Values estimated by a neural network for materials that may not exist (not calculations):

crystal	symmetry	theory	states at the Fermi level [per eV per atom]
Mg5TiPt6	C2/m	ML-r2SCAN	0.285
MnVZn17	R3m	ML-r2SCAN	0.258
S6Sb4Sc9Te2Y3	Pmn2_1	ML-r2SCAN+rVV10	0.382
RhTi3Zn2	P4/mmm	ML-r2SCAN	0.592
Sc8RhGa2	C2/m	ML-r2SCAN	0.73
AsBiSb2Zr4	P2/m	ML-r2SCAN+rVV10	0.420
Pt3Sc	Pm-3m	ML-r2SCAN	0.72
BiCu5Sb2Zn8	I4/m	ML-r2SCAN	0.250
Au4O3	Pbca	ML-r2SCAN	0.170
La3Pt2Zn3	Cmcm	ML-r2SCAN	0.76
In4Ir3Si	R-3m	ML-r2SCAN	0.379
AgAuInMg	F-43m	ML-r2SCAN	0.217